Properties predicted by machine learning for real and hypothetical materials (not simulated directly).

Formula & Space group & Theory & Clamped-ion dielectric permittivity ε(∞) \\
\hline
AlInO$_{6}$Sr$_{3}$ & R$\bar{3}$c & ML-DFT (r2SCAN) & 3.64 \\
Cu$_{2}$MgO$_{8}$P$_{2}$ & I$\bar{4}$2m & ML-hybrid DFT (HSE06) & 3.02 \\